# Surrogate-model predictions

Formula  Symmetry  Functional  Formation energy [eV/atom]
trigonal RbCeSe2  P-3m1  ML-r2SCAN+rVV10  -2.0